These calculated values have been blurred a little, so none is exact

approximate HSE06 predicts that a nearest-neighbor pair of a V_O vacancy and substitutional Al on the Hf sublattice in Hf0.5Zr0.5O2 in hafnia's polar orthorhombic form, with Hf and Zr in alternate (001) planes has a distance of the -1/-3 level below the conduction band of -0.02 eV.
approximate HSE06 gives Zr on the Al sublattice as a nearest neighbour of B occupying one Al site in wurtzite AlN [P63mc] a charge transition level (0/-1) below the conduction band minimum of 0.23 eV.
approximate HSE06 gives the H_i defect paired with substitutional Zn on the Al site at nearest-neighbour distance in alpha-Al2O3 [R-3c] an energy of the +1/0 transition below the conduction band bottom of 7.2 eV.
approximate HSE06 gives one Al atom in place of a host Hf atom as a nearest neighbour of the O vacancy in monoclinic HfO2 an energy of the +2/+1 transition below the conduction band bottom of 5.14 eV.
approximate HSE06 gives B on Ga's site next to interstitial N in wurtzite GaN a depth of the +3/+2 level below the CBM of 2.66 eV.